trigonal La<sub>2</sub>Pt<sub>3</sub>PdSc<sub>2</sub> in P3m1
functional: ML-r2SCAN meta-GGA
RMS Fermi velocity: 4.19 ×10⁵ m/s

tetragonal AgCu<sub>3</sub>Ni<sub>2</sub> in P4/mmm
functional: ML-r2SCAN meta-GGA
RMS Fermi velocity: 5.18 ×10⁵ m/s

hexagonal GaLaSi in P-6m2
functional: ML-r2SCAN meta-GGA
RMS Fermi velocity: 5.57 ×10⁵ m/s

tetragonal Ca<sub>2</sub>NiAs<sub>2</sub>Pd in P4/nmm
functional: ML-r2SCAN meta-GGA
RMS Fermi velocity: 3.82 ×10⁵ m/s

tetragonal Zn<sub>16</sub>Nb<sub>3</sub>Ba<sub>9</sub>P<sub>16</sub> in P4/nmm
functional: ML-r2SCAN meta-GGA
RMS Fermi velocity: 3.07 ×10⁵ m/s

Rh3Al2Sn in P4/mmm
functional: ML-r2SCAN meta-GGA
RMS Fermi velocity: 6.57 ×10⁵ m/s

orthorhombic MnK<sub>2</sub>Te<sub>3</sub> in Cmcm
functional: ML-r2SCAN+rVV10
RMS Fermi velocity: 3.30 ×10⁵ m/s

monoclinic Co<sub>2</sub>Mg<sub>2</sub>La<sub>3</sub> in C2/m
functional: ML-r2SCAN meta-GGA
RMS Fermi velocity: 2.56 ×10⁵ m/s

orthorhombic Pd<sub>2</sub>VO<sub>3</sub> in Cmmm
functional: ML-r2SCAN meta-GGA
RMS Fermi velocity: 3.69 ×10⁵ m/s

orthorhombic AuCa<sub>2</sub> in Pnnm
functional: ML-r2SCAN meta-GGA
RMS Fermi velocity: 4.59 ×10⁵ m/s

tetragonal ZnAu<sub>9</sub>Sc<sub>2</sub> in P4/mmm
functional: ML-r2SCAN meta-GGA
RMS Fermi velocity: 6.18 ×10⁵ m/s

V12Ge3As in Pmmm
functional: ML-r2SCAN meta-GGA
RMS Fermi velocity: 1.85 ×10⁵ m/s

tetragonal InAu<sub>2</sub>Ag<sub>2</sub>MgSc<sub>2</sub> in P-4m2
functional: ML-r2SCAN meta-GGA
RMS Fermi velocity: 5.91 ×10⁵ m/s

cubic titanium monobromide in Fm-3m
functional: ML-r2SCAN meta-GGA
RMS Fermi velocity: 2.17 ×10⁵ m/s

rhombohedral InRh<sub>2</sub>Y in R-3m
functional: ML-r2SCAN meta-GGA
RMS Fermi velocity: 4.68 ×10⁵ m/s

V12Zn3Ge in Pmmm
functional: ML-r2SCAN meta-GGA
RMS Fermi velocity: 1.36 ×10⁵ m/s

orthorhombic V<sub>2</sub>Ti<sub>3</sub>C<sub>6</sub> in Cmmm
functional: ML-r2SCAN meta-GGA
RMS Fermi velocity: 3.73 ×10⁵ m/s

orthorhombic Zn<sub>5</sub>Li<sub>10</sub>P in Cmmm
functional: ML-r2SCAN meta-GGA
RMS Fermi velocity: 7.25 ×10⁵ m/s

tetragonal Cu<sub>2</sub>ScY<sub>2</sub> in P4/mbm
functional: ML-r2SCAN meta-GGA
RMS Fermi velocity: 2.39 ×10⁵ m/s

tetragonal AlCu<sub>2</sub>Ba<sub>3</sub> in P4/mmm
functional: ML-r2SCAN meta-GGA
RMS Fermi velocity: 4.66 ×10⁵ m/s

tetragonal Al<sub>6</sub>ScSr in P4/mmm
functional: ML-r2SCAN meta-GGA
RMS Fermi velocity: 7.25 ×10⁵ m/s

Mg3Cu8Ga in R3m
functional: ML-r2SCAN meta-GGA
RMS Fermi velocity: 6.83 ×10⁵ m/s

hexagonal ZnCaF in P-62m
functional: ML-r2SCAN meta-GGA
RMS Fermi velocity: 6.36 ×10⁵ m/s

orthorhombic PtRu<sub>4</sub>Ga<sub>4</sub>Hf<sub>5</sub>Ca<sub>4</sub> in Cmm2
functional: ML-r2SCAN meta-GGA
RMS Fermi velocity: 2.82 ×10⁵ m/s

YZr3Al3Co in Fdd2
functional: ML-r2SCAN meta-GGA
RMS Fermi velocity: 2.07 ×10⁵ m/s

Sr2Tc3Sn5 in Ibam
functional: ML-r2SCAN meta-GGA
RMS Fermi velocity: 2.23 ×10⁵ m/s

trigonal PuU<sub>3</sub>Rb<sub>4</sub>S<sub>8</sub> in P-3m1
functional: ML-r2SCAN+rVV10
RMS Fermi velocity: 1.22 ×10⁵ m/s

monoclinic Rh<sub>4</sub>La<sub>8</sub>Ca in C2/m
functional: ML-r2SCAN meta-GGA
RMS Fermi velocity: 2.43 ×10⁵ m/s

orthorhombic Nb<sub>2</sub>Pd<sub>3</sub>Ir in Cmmm
functional: ML-r2SCAN meta-GGA
RMS Fermi velocity: 4.03 ×10⁵ m/s

orthorhombic Cu<sub>3</sub>Au<sub>5</sub> in Fmmm
functional: ML-r2SCAN meta-GGA
RMS Fermi velocity: 11.7 ×10⁵ m/s

hexagonal LaNb<sub>3</sub>N<sub>3</sub> in P6<sub>3</sub>/m
functional: ML-r2SCAN meta-GGA
RMS Fermi velocity: 3.39 ×10⁵ m/s

rhombohedral Au<sub>3</sub>BiAg<sub>4</sub>InLa in R3m
functional: ML-r2SCAN meta-GGA
RMS Fermi velocity: 6.66 ×10⁵ m/s